Compound  Symmetry  Functional  Predicted energy band gap [eV]
Cd₂CoO₄  #227  ML-hybrid DFT (HSE06)  2.26